ML-DFT-r2SCAN predicts that orthorhombic LaTa₂Au [Immm] has a plasma frequency of 4.33 eV.
ML-DFT-r2SCAN predicts that half-Heusler TiRhSn has a plasma frequency of 3.05 eV.
ML-DFT-r2SCAN gives monoclinic Si₂AgSn₂Rh₃ [C2/m] a plasma frequency of 4.00 eV.
ML-r2SCAN, from the Fermi surface gives hexagonal Cr₃TiC₄ [P6̄2m] a mean plasma frequency of 2.68 eV.
ML-DFT-r2SCAN predicts that tetragonal Hf₂NbAlN [P4/mmm] has a plasma frequency of 4.22 eV.
ML-DFT-r2SCAN predicts that Ca2Pd4AlSi3 [Pnnm] has a plasma frequency of 4.44 eV.
ML-DFT-r2SCAN predicts that monoclinic Sc₂Ta₃Nb₂ [C2/m] has a plasma frequency of 3.73 eV.
ML-DFT-r2SCAN predicts that tetragonal La₅AuZn₂ [I4/mcm] has a plasma frequency of 2.14 eV.